Predictions of a model fitted to DFT for materials that may not exist (not first-principles results)

Q: What does ML-r2SCAN+rVV10 give for Pd$_5$B$_2$(201) [C2/c]/C(111) [Fd-3m] (remark: this method failed a lab check)?
A: The separation work is 4.40 J m-2.

Task: estimate the ML-r2SCAN+rVV10 result for Th$_2$N$_2$Te(103) [I4/mmm]/Y$_2$O$_3$(110) [Ia-3] (remark: this method failed a lab check).
Answer: separation work 1.35 J m-2

Task: estimate the ML-r2SCAN+rVV10 result for SnTe(100) [Fm-3m]/BaSnO$_3$(110) [Pm-3m] (remark: this method failed a lab check).
Answer: separation work 0.86 J m-2

Task: estimate the ML-r2SCAN+rVV10 result for Hf(10-11) [P6$_3$/mmc]/LiNbO$_2$(0001) [P6$_3$/mmc], fit 2 (remark: this method failed a lab check).
Answer: separation work 0.77 J m-2

Q: What does ML-r2SCAN+rVV10 give for Cu(110) [Fm-3m]/Sb$_2$S$_3$(100) [Pnma] (remark: this method failed a lab check)?
A: The separation work is 1.26 J m-2.

Task: estimate the ML-r2SCAN+rVV10 result for CaMoO$_4$(001) [I4$_1$/a]/BaTiO$_3$(100) [P4mm] (remark: this method failed a lab check).
Answer: separation work 1.16 J m-2

Q: What does ML-r2SCAN+rVV10 give for NaH(100) [Fm-3m]/As$_2$Te$_3$(001) [C2/m] (remark: this method failed a lab check)?
A: The separation work is 0.24 J m-2.

Task: estimate the ML-r2SCAN+rVV10 result for BaPd(010) [Cmcm]/SnO$_2$(100) [P4$_2$/mnm] (remark: this method failed a lab check).
Answer: separation work 1.43 J m-2

Task: estimate the ML-r2SCAN+rVV10 result for P63/mmc ScAl3C3(0001) on R-3m KTbS2(10-14) (remark: this method failed a lab check).
Answer: separation work 1.09 J m-2

Q: What does ML-r2SCAN+rVV10 give for Ni$_3$S$_2$(01-12) [R32]/InF$_3$(0001) [R-3c] (remark: this method failed a lab check)?
A: The separation work is 0.76 J m-2.

Q: What does ML-r2SCAN+rVV10 give for Zr(10-10) [P6$_3$/mmc]/Ba$_2$Bi$_2$O$_5$(100) [P2$_1$/c] (remark: this method failed a lab check)?
A: The separation work is 3.01 J m-2.

Task: estimate the ML-r2SCAN+rVV10 result for TaRuSb(110) [F-43m]/LaSn$_3$(111) [Pm-3m] (remark: this method failed a lab check).
Answer: separation work 2.12 J m-2

Task: estimate the ML-r2SCAN+rVV10 result for I-42m Cu2HgGeS4(001) on I4/mcm Nb5Si3(100) (remark: this method failed a lab check).
Answer: separation work 3.07 J m-2

Task: estimate the ML-r2SCAN+rVV10 result for Ru(0001) [P6$_3$/mmc]/MgCu$_2$(100) [Fd-3m], fit 2 (remark: this method failed a lab check).
Answer: separation work 3.64 J m-2

Task: estimate the ML-r2SCAN+rVV10 result for Ta(110) [Im-3m]/BaBr$_2$(001) [Pnma] (remark: this method failed a lab check).
Answer: separation work 0.68 J m-2

Task: estimate the ML-r2SCAN+rVV10 result for BaMoO$_4$(001) [I4$_1$/a]/BaTiO$_3$(110) [P4mm] (remark: this method failed a lab check).
Answer: separation work 1.13 J m-2